A fitted model's guesses for materials that may not exist (not calculations):

BaSr₃F₈ [Pm3̄m], vanadium dopant on a Sr site by ML-hybrid DFT (HSE06) (remark: further charges may be stable) => transition level above valence band (+1/0) 5.73 eV
Mg₂₁Ni₃B₈C₈N₈Cl₁₆ [P1̄] by ML-DFT (r2SCAN) => energy of formation -1.24 eV/atom
Ba₂O(SeO₄) [I4/mcm] by ML-DFT (r2SCAN) => predicted band gap 1.76 eV
SrCaO₂ [I4₁/amd], Li_Sr center by ML-DD-RSH-CAM (remark: further charges may be stable) => transition level above valence band (0/-1) 1.93 eV